ML-r²SCAN+rVV10 shifted to the HSE06 gap gives Al2MnSSe3 (space group No. 1) a refractive index extrapolated to infinite wavelength of 2.3. ML-r²SCAN gives Ce2Ac2O7 (space group Fd-3m) a volume per atom of 17 Å³ per atom.